Estimates, from a fitted model

compound | ML-estimated high-frequency dielectric constant
MnGe6B6Se3S13 | 6.7
Cl6CoLi4 | 2.87
Rb3PbCl7 | 2.87
RbAl(SeO4)2 | 2.73
KRu3I10 | 6.6
TeBr4 (P212121) | 5.2
Na2Li2MgBr6 | 2.83
InB2N3 | 4.97
BaCu2BrO5 | 3.87
Sn0.5Pb0.5Se | 24.5
MnCeNO | 7.7
RbHCl2 | 2.39
Cr2GaO4 (Fd-3m) | 4.47
Hf0.32Sn0.68Te | 21.3
CsLi2CdI2Br3 | 3.14
Nd2CaZn2Sb4 | 15.6